Rough figures, taken from calculations and perturbed at random.

If approximate r2SCAN+rVV10 is used for Fm-3m LaMg3(100) on a P63/mmc Tb(10-10) substrate, the resulting separation work is 1.64 J m-2.
We consider Pm-3n Nb3Sn(100) on Cmcm La3TaO7(100) (remark: this method failed a lab check: work of separation), for which the approximate r2SCAN+rVV10 separation work is about 2.59 J m-2.
[approximate r2SCAN+rVV10] The separation work for Fm-3m ThN(111) on a Fm-3m LaP(100) substrate (remark: this method failed a lab check: work of separation) is about 2.19 J m-2.
For the separation work for R-3m Ge4As2Te7(0001) on a P21/c NdPO4(001) substrate, the approximate r2SCAN+rVV10 value is about 0.1 J m-2.
